Properties predicted by machine learning (not calculations)

When a ScAs (100)/TlSe (110) junction is calculated with ML-r²SCAN+rVV10 (remark: this method failed a lab check), the separation work is 0.46 J/m2.
When a TiRu (110)/CoSi2 (110) junction is calculated with ML-r²SCAN+rVV10 (remark: this method failed a lab check), the separation work is 4.73 J/m2.
We ran ML-r²SCAN+rVV10 with HSE06 band edges on InP (110) with an AgInS2 (110) overlayer and found that its E_v(AgInS2) - E_v(InP) is -0.34 eV.
When monoclinic Ni5Ce5GeSb5 (Pm, no. 6) is calculated with ML-r2SCAN, the bulk modulus is 84 GPa.
We ran ML-r²SCAN with HSE06's shift on amorphous As88Zr12 oxide (remark: a learned potential made the glass; this method failed a lab check) and found that its predicted E_Tauc is 4.64 eV.
When amorphous Sb30Ge20S25Se25 is calculated with ML-r²SCAN+rVV10 (remark: a learned potential made the glass), the ρ is 4.59 g/cm³.
When orthorhombic Bi2KCs (P212121, no. 19) is calculated with ML-r2SCAN, the bulk modulus is 10.7 GPa.
When tetragonal CePS4 (101) (I41/acd, no. 142) (from the bulk band edges) is calculated with ML-HSE06, the ionization energy is 6.60 eV.
We ran ML-HSE06 on amorphous Ti15.9Si11.4Ta5.2O67.5 (remark: a learned potential made the glass) and found that its predicted E_g including tail states is 4.32 eV.
When V_Se in orthorhombic P3Se3S4 (Pmna, no. 53) (at the allowed chemical potentials that minimize its formation energy) is calculated with ML-r²SCAN+rVV10 with HSE06 band edges (remark: further charges may be stable), the formation energy ΔE_f with the Fermi level at the center of the bandgap is 0.65 eV.
When a dilute Au dopant in hexagonal Al (P63/mmc, no. 194) is calculated with ML-r2SCAN, the solution energy E_sol (elemental solute reference) is -0.35 eV.
When tetragonal AlIn4Sr5 (P4/mmm, no. 123) is calculated with ML-r2SCAN, the modulus of rigidity (G) is 19.4 GPa.